Rough figures, taken from calculations and perturbed at random.

The metastable ε(2-/3-) − Ev obtained with approximate r²SCAN for a Hᵢ-Si_Hf pair in zircon-type HfSiO₄ (remark: some electrons of Si_Hf–H_i(-3) may be the host's own) is 5.36 eV.
For the migration energy (Em) for three-dimensional transport of interstitial O diffusion in InP (q=0), approximate r²SCAN yields about 2.25 eV.
In the case of migration of the Y_La–V_La pair in hexagonal La₂O₃ (P-3m1, q=-3), the maximum saddle-point energy of jumps in which the solute moves from approximate r²SCAN is 2.15 eV.
The approximate r²SCAN value of the segregation energy at the most favorable site for Ba in W at 450 K is about -4.23 eV.
If you need the maximum saddle-point energy of jumps in which the solute moves for migration of the O_F–V_F pair in orthorhombic YF₃ (Pnma, q=0), approximate r²SCAN gives about 0.1 eV.
Property: ε(+/0) − Ev; system: a P_Si-Mg_Si pair in 4H-SiC (P6₃mc); approximate HSE value: about 0.2 eV.
With the approximate r2SCAN with HSE06 band edges functional, the hole Schottky barrier for Yb₃Si₅/ZnTe(001) (remark: this method failed a lab check: a barrier's change between two contacts on one III–V crystal; this method failed a lab check: a barrier's change between two nitrides or other such compounds on Si or Ge) works out to 0.50 eV.
As for β-Al1.25In0.5Ga0.25O3/β-In0.25Ga1.75O3 on β-In0.25Ga1.75O3(−201) (remark: this method failed a lab check: barrier for holes), the valence band discontinuity ΔEv (positive if higher in β-Al₁.₂₅In₀.₅Ga₀.₂₅O₃) with approximate dielectric-dependent hybrid with spin–orbit coupling comes out at -0.10 eV.
